Rough figures, taken from calculations and perturbed at random

Compound; Symmetry; Case; Functional; Remark; Result
β-Ga2O3; -; Ca at a site normally held by Ga and substitutional Be on the Ga site on neighbouring sites; approximate HSE06; -; energy lowering upon pairing, Be_Ga(0) + Ca_Ga(0) → Be_Ga–Ca_Ga(0) 1.16 eV
alpha-quartz SiO2; P3221; nearest-neighbor pair of P on the Si site and an As atom occupying a Si site; approximate HSE06; the host may rearrange around As_Si–P_Si(-2); binding energy for E_F pinned at the conduction band's bottom 0.5 eV
bulk 2H-WS2; -; single Re atom replacing W as a nearest neighbour of one O atom in place of a host S atom; approximate HSE06; the donor level of Re_W is probably too deep; binding energy of the complex formed via O_S(0) + Re_W(0) → O_S–Re_W(0) -0.34 eV
h-BN; P63/mmc; single C atom replacing N paired with Si occupying one B site at nearest-neighbour distance; approximate HSE06; C_N–Si_B(-2) may not be converged; thermodynamic 0/-2 level above the valence band 4.41 eV
cubic Y2O3; -; one Si atom in place of a host Y atom immediately neighbouring Zr occupying one Y site; approximate HSE06; -; binding energy of the complex formed via Si_Y(-1) + Zr_Y(+1) → Si_Y–Zr_Y(0) 0.6 eV
o-HfO2; Pca21; vacant O site immediately neighbouring a vacancy left by a missing Hf atom; approximate HSE06; "v_Hf–v_O(-6) may not be converged; v_Hf(-4) may not be converged; v_Hf can rearrange into a lower defect"; binding energy associated with v_Hf(-4) + v_O(-2) → v_Hf–v_O(-6) -0.74 eV
β-SiC; -; nearest-neighbour configuration of P substituting for Si and one O atom in place of a host C atom; approximate HSE06; -; E_B (neutral) 1.33 eV
bulk 2H-WSe2; -; interstitially diffusing Ag with charge +1; approximate HSE06; -; migration barrier (within the (0 0 1) plane) 0.45 eV